ML-r²SCAN predicts that Ba2Pt9Zn (P4/mmm) has an imaginary part of the dielectric function at 633 nm of 23.1.

ML-r2SCAN, of the electrons alone, at long wavelengths gives orthorhombic Ba2V2TeO10 (Pbca) a refractive index n of 1.98.

ML-r2SCAN+rVV10 predicts that triclinic HgNiSe2 (mercury nickel selenide) (P1) has an ε″ (interband, 5 eV) of 7.11.

ML-r2SCAN+rVV10 gives a Pm-3m HoMg(110)/Fd-3m Ge(111) junction a minimum distance across the interface d_min of 2.71 Å.